Compound, Space group, Method, Result
hexagonal Be4 Ga1 Sr2 Zn3, "P63/mmc, no. 194", ML-r2SCAN, C44 40.9 GPa
tetragonal Ag7 Eu7 Nb1 Ru14, "P4/mmm, no. 123", ML-r2SCAN, ρ0λ along the best axis 12.9 ×10⁻¹⁶ Ω m²